Machine-learning estimates, not calculations

{"formula": "Im-3m W(110) on Pnma ZrPtGe(001)", "xc": "ML-r²SCAN+rVV10", "work of interfacial separation [J m⁻²]": 4.19}
{"formula": "I4/mcm Ir3Si(110) on Pmmn RuB2(110)", "xc": "ML-r²SCAN+rVV10", "work of interfacial separation [J m⁻²]": 4.82}